Calculated results with some random noise added

{"formula": "4H-SiC", "case": "H–N defect pair (H_i–N_i)", "xc": "approximate HSE06", "remark": "N_i can rearrange into a lower defect", "Eb (H_i• + N_i× -> (H_i-N_i)•, positive means attraction) [eV]": 1.94}
{"formula": "monoclinic HfO2", "sg": "P2_1/c", "case": "Nb–vacancy defect pair (Nb_Hf–V_O)", "xc": "approximate HSE06", "Eb (Fermi energy at the conduction band edge, positive means attraction) [eV]": 0.4}
{"formula": "GaN", "case": "Sn–H defect pair (Sn_Ga–H_i)", "xc": "approximate HSE06", "Eb (Fermi energy at the valence band edge, positive means attraction) [eV]": -0.68}
{"formula": "AlN", "case": "Ca–H defect pair (Ca_Al–H_i)", "xc": "approximate HSE06", "Eb (neutral defects, positive means attraction) [eV]": 4.94}
{"formula": "sapphire (Al2O3)", "case": "Ga–Zn defect pair (Ga_Al–Zn_Al)", "xc": "approximate HSE06", "Eb (Ga_Al× + Zn_Al× -> (Ga_Al-Zn_Al)×, positive means attraction) [eV]": -0.37}
{"formula": "diamond cubic Si", "sg": "Fd-3m", "case": "Zn on Si's site next to Zn on Si's site", "xc": "approximate HSE06", "Eb (Zn_Si′ + Zn_Si′ -> (Zn_Si-Zn_Si)′′, positive means attraction) [eV]": 1.48}